Surrogate-model predictions.

Calculations on B3AsSe2 [P3m1] with ML-r2SCAN+rVV10 and HSE06 yield an electronic contribution to the dielectric constant of 7.52.

With ML-HSE, we obtain for ScCuGa2S4 [R3] an electronic contribution to the dielectric constant of 6.51.

With ML-r2SCAN and r2SCAN+rVV10, we obtain for La$_4$H$_8$Cl$_2$GeO$_2$ [C2/c, No. 15] an electronic contribution to the dielectric constant of 5.32.

Calculations on FeTaO4 [P2/c] with ML-HSE yield an electronic contribution to the dielectric constant of 5.28.